Estimates, from a fitted model

ML-estimated band gap [electron-volts]:
Sn₀.₇₁Ca₀.₂₉S is 1.2
Ni₀.₂₅In₃.₇₅Se₃ is 0.9
SrPdTe₀.₉₈W₀.₀₂O₆ is 2.0
Na₄IrRe₀.₂Ru₀.₈O₆ is 0.49
Ba₃Eu₂Ta₅PO₁₇ is 1.8
Al₂Pb₀.₈Ca₀.₂O₄ is 4.7
B₀.₈Al₀.₂P is 2.1
Sr₀.₉₄Ba₀.₀₆TiTeO₆ is 3.3
Nd₃Mg₀.₄Mn₀.₁SiS₇ is 2.4
As₀.₀₁Li₃P₀.₉₉S₄ is 3.5
Rb₂LuCoW₂O₁₀ is 2.4
SrCuSe0.4S0.6F is 2.9
CsErZnGa₂Se₆ is 2.5
Li₂MgSn₀.₆Ge₀.₄ is 0.61
TlAs₃FeS₆ is 1.3
ZnCeCuTe₃ is 1.0
Bi₄Se₃O₄ [Amm2] is 0.8
YNb0.91Sb0.09O4 is 4.5
B₆SiTe₅ is 1.9
K₂Sm₂B₂Pd₃O₁₃ is 1.8
Yb₀.₁Y₀.₉H₀.₂O₁.₄ is 3.3
PbTe₀.₅₅Se₀.₂₈O₀.₀₇S₀.₁ is 0.39
RbCeMnSe₃ is 1.8
W0.85Re0.15O2 is 0.8
LiMgTaO₄ is 4.9
K₈GeSe₆ is 2.3
Lu₁.₉Fe₀.₁Ru₂O₇ is 0.63
RbInTe₂ is 1.9
La₃AsBr₂O₅ is 4.1
Ca₀.₉₆Ge₀.₀₄LiPSe₄ is 2.5
EuCd₁.₆Zn₀.₄Sb₂ is 0.47
CrAg(SeS₃)₂ is 1.3